Estimated by a model fitted to DFT

According to ML-predicted r2SCAN+rVV10, Fd-3m LiGa(110) on I41/amd HfSiO4(100) (remark: this method failed a lab check: work of separation) has a work of separation of 1.12 J/m².

At the ML-predicted r2SCAN+rVV10 level, orthorhombic CoAsS(100) with a cubic HfMo2(100) overlayer (remark: this method failed a lab check: work of separation) shows a work of separation of 4.12 J/m².

At the ML-predicted r2SCAN+rVV10 level, orthorhombic LaRhO3(100) with a cubic LiBr(100) overlayer shows a work of separation of 0.81 J/m².

At the ML-predicted r2SCAN+rVV10 level, Cmcm ScSi(111) on P-62m TaN(10-10) shows a work of separation of 3.15 J/m².

According to ML-predicted r2SCAN+rVV10, rhombohedral ScCl3(0001) with a cubic Ta(100) overlayer (remark: this method failed a lab check: work of separation) has a work of separation of 0.71 J/m².

According to ML-predicted r2SCAN+rVV10, tetragonal HfO2(100) with a hexagonal Ni3N(11-21) overlayer (remark: this method failed a lab check: work of separation) has a work of separation of 1.58 J/m².

At the ML-predicted r2SCAN+rVV10 level, cubic Cu(110) with a cubic Co2MnSi(111) overlayer shows a work of separation of 3.84 J/m².

At the ML-predicted r2SCAN+rVV10 level, monoclinic Pd7Se2(10-1) with a cubic LaRh2(100) overlayer shows a work of separation of 3.49 J/m².